PaO(BO3) (P-1), As on Pa's site, in the growth that favours it most by ML-r²SCAN with HSE06 band edges (remark: further charges may be stable) → formation energy with Fermi level in mid gap 1.77 eV
Ca5Se4S (Immm), Zr on S's site, in the growth that favours it most by ML-r²SCAN+rVV10 with HSE06 band edges (remark: further charges may be stable) → formation energy with Fermi level in mid gap 1.69 eV
orthorhombic Ge1 O4 Si1 (No. 65), Si(Ge) defect, at the defect's most favorable μ limit by ML-r²SCAN with HSE06 band edges (remark: further charges may be stable) → formation energy with Fermi level in mid gap 0.24 eV
triclinic Nb2 Se9 (No. 2), Ga(Se) defect, at the defect's most favorable μ limit by ML-r²SCAN+rVV10 with HSE06 band edges (remark: further charges may be stable) → formation energy with Fermi level in mid gap 1.72 eV
monoclinic Cu1 Dy1 O8 W2 (No. 13), Ta(W) defect by an ML model of the study of a defect (r²SCAN, against HSE06's band edges, with one trapped carrier's self-interaction removed) (remark: further charges may be stable) → defect's formation energy in mid-gap, under the growth that favours it -0.10 eV
hexagonal S2 Sn1 (No. 186), Te(Sn) defect by an ML model of the study of a defect (r²SCAN+rVV10, against HSE06's band edges) (remark: further charges may be stable) → defect's formation energy in mid-gap, under the growth that favours it 0.72 eV
rhombohedral O3 Sc2 (No. 167), Seᵢ defect by an ML model of the study of a defect (r²SCAN, against HSE06's band edges) (remark: further charges may be stable) → defect's formation energy in mid-gap, under the growth that favours it 5.68 eV
cubic Cu3 Nb1 S4 (No. 215), Ir(Cu) defect, at the defect's most favorable μ limit by ML-r²SCAN with HSE06 band edges (remark: further charges may be stable) → formation energy with Fermi level in mid gap 2.13 eV
monoclinic Al2 Ga1 In1 O6 (No. 8), Ga(In) defect, at the defect's most favorable μ limit by ML-r²SCAN with HSE06 band edges (remark: further charges may be stable) → formation energy with Fermi level in mid gap 0.09 eV
trigonal B1 Cu1 In2 Mg2 S7 (No. 152), Cuᵢ defect, at the defect's most favorable μ limit by ML-r²SCAN with HSE06 band edges (remark: further charges may be stable) → formation energy with Fermi level in mid gap 0.90 eV
orthorhombic Be1 O4 P1 Rb1 (No. 33), Va(O) defect, at the defect's most favorable μ limit by ML-r²SCAN with HSE06 band edges (remark: further charges may be stable) → formation energy with Fermi level in mid gap 1.18 eV
monoclinic Ba5 Ca1 O6 (No. 12), Li(Ca) defect, at the defect's most favorable μ limit by ML-r²SCAN with HSE06 band edges (remark: further charges may be stable) → formation energy with Fermi level in mid gap 0.25 eV
monoclinic La2 Se3 (No. 12), Seᵢ defect, at the defect's most favorable μ limit by ML-r²SCAN+rVV10 with HSE06 band edges (remark: further charges may be stable) → formation energy with Fermi level in mid gap 1.05 eV
cubic Al1 P1 (No. 216), Si(Al) defect, at the defect's most favorable μ limit by ML-r²SCAN with HSE06 band edges (remark: further charges may be stable) → formation energy with Fermi level in mid gap -0.11 eV
orthorhombic Al1 O4 Pr1 Sr1 (No. 65), Ni(Al) defect, at the defect's most favorable μ limit by ML-r²SCAN+rVV10 with HSE06 band edges (remark: further charges may be stable) → formation energy with Fermi level in mid gap -0.18 eV
tetragonal Ga1 O6 Sr2 Ta1 (No. 87), N(O) defect, at the defect's most favorable μ limit by ML-r²SCAN with HSE06 band edges (remark: further charges may be stable) → formation energy with Fermi level in mid gap 1.44 eV
orthorhombic Ca2 O3 (No. 43), Sb(O) defect by an ML model of the study of a defect (r²SCAN+rVV10, against HSE06's band edges) (remark: further charges may be stable) → defect's formation energy in mid-gap, under the growth that favours it 5.70 eV
tetragonal N1 O17 P1 Sn6 Zr2 (No. 139), Pt(Zr) defect, at the defect's most favorable μ limit by ML-r²SCAN with HSE06 band edges (remark: further charges may be stable) → formation energy with Fermi level in mid gap 2.76 eV
cubic Ge1 Mg6 O8 (No. 225), Gaᵢ defect, at the defect's most favorable μ limit by ML-r²SCAN with HSE06 band edges (remark: further charges may be stable) → formation energy with Fermi level in mid gap 1.47 eV
HgCdSeS (R3m), F on S's site, in the growth that favours it most by ML-r²SCAN+rVV10 with HSE06 band edges (remark: further charges may be stable) → formation energy with Fermi level in mid gap 0.76 eV
YBO2S (Cmc21), S on B's site, in the growth that favours it most by ML-r²SCAN with HSE06 band edges (remark: further charges may be stable) → formation energy with Fermi level in mid gap 3.67 eV
Ta2RhIrAs2 (Pm), Ta vacancy, in the growth that favours it most by ML-r²SCAN with HSE06 band edges (remark: further charges may be stable) → formation energy with Fermi level in mid gap 2.09 eV
Na2TeO3 (P-3), interstitial H, in the growth that favours it most by ML-r²SCAN with HSE06 band edges (remark: further charges may be stable) → formation energy with Fermi level in mid gap 1.01 eV
monoclinic Ba2 Bi2 O5 (No. 14), N(O) defect, at the defect's most favorable μ limit by ML-r²SCAN with HSE06 band edges (remark: further charges may be stable) → formation energy with Fermi level in mid gap 3.05 eV